Crystal  Symmetry  Functional  Predicted E_gap [eV]
LiBO2 (lithium metaborate)  I41/amd, #141  an ML model of an optimally tuned hybrid with spin-orbit coupling  10.26
Bi2O2(CaO3)  Cmc21, #36  ML-HSE06  1.18
LiMg2AlTeSe3  P-3m1, #164  ML-HSE06  1.98
TiTeSe2O8  Ibca, #73  ML-DD-RSH-CAM with spin-orbit coupling  4.71
AgZnTe2  I-42d, #122  ML-HSE06  0.00
ordered Ba0.25Sr0.75O  R-3, #148  ML-HSE06  4.29
La2CuScTe5  Cmc21, #36  ML-HSE06  0.55
Cs10YIn3Te8  P-1, #2  ML-HSE06  2.09
Sr4Ca2RuIO12  R-3, #148  ML-HSE06  1.84
Sc4Pb4Br2NCl10  P4mm  ML-HSE06  0.00
Mn3V2Ge3O12  P-1  ML-HSE06  2.65
Rb2PbCd2Te4  C2/m, #12  ML-HSE06  1.85
La8CoSc7O24  P-1  ML-HSE06  4.46
Li16MgCu8In7O32  P1, #1  ML-HSE06  1.64
C13H9IO3  P-1, #2  ML-HSE06  3.44
ordered AcVTe0.5Se3.5  C2/c, #15  ML-HSE06  1.26
Ac2GeAt2  R-3m, #166  ML-HSE06  0.86
NpTiP2  P2/c, #13  ML-HSE06  0.00
RbCeFeSe3  Cmcm, #63  ML-HSE06  1.46
Pb2Bi2Te4S  P-3m1, #164  ML-HSE06+D3  0.76
C6H16CoN10O8  P-1, #2  ML-HSE06  3.68
Rb3AlSe3  P63/m  ML-HSE06  3.00
Sr2NiSnN  P4/mmm, #123  ML-HSE06  0.00
C2O3  R-3m, #166  ML-HSE06  5.32